Neural-network predictions (not calculations)

ML-r2SCAN+SOC run on orthorhombic C₄H₆N₂OS [#19] finished: magnitude of the valence-band spin splitting = 0.0 meV
ML-r2SCAN run on cubic Na₂Se [#225] finished: Poisson's ratio = 0.24
ML-r2SCAN shifted to the HSE06 gap+SOC run on monoclinic NaSnBiS₃ [#11] finished: absorption threshold for vertical transitions at α = 10 μm⁻¹ = 1.8 eV
ML-r2SCAN run on orthorhombic ordered Ba₀.₅Ca₀.₅Ge₂ [#71] finished: bulk modulus under hydrostatic loading = 47 GPa
ML-r2SCAN run on orthorhombic LiV₆Ge₄Ru₁₂Br₃ [#46] finished: maximum local magnetic moment = 0.7 Bohr magnetons
ML-r2SCAN run on Y4MgAs12 [Im-3m] finished: absorptive part of the interband relative permittivity at 2 eV = 21
ML-HSE06 run on orthorhombic Rb₂AgI₃ [#62] finished: refractive index (RI) = 1.8
ML-r2SCAN+rVV10 with HSE06 band edges run on tetragonal ZnSnSb₂ [#122], Sb vacancy (V_Sb), in the growth that favours it most (remark: further charges may be stable) finished: formation energy (charge 0, Fermi level at VBM) = 1.6 eV
ML-r2SCAN+rVV10 with HSE06 band edges run on CaMoO₄(001)/PdF₄(100) finished: conduction band offset E_c(CaMoO₄) − E_c(PdF₄) = 2.4 eV
ML-r2SCAN+rVV10 run on orthorhombic Rb₃PaSe₄ [#65] finished: predicted band gap with SOC = 1.2 eV
ML-r2SCAN+rVV10 shifted to the HSE06 gap run on trigonal AgMgSiTe₃ [#162] finished: predicted absorption onset relative to the band gap = 0.38 eV
ML-r2SCAN+rVV10 with HSE06 band edges run on Li2In3Sb9 [Pm], interstitial Sb (remark: further charges may be stable) finished: transition level ε(+1/0) measured down from the CBM = 0.3 eV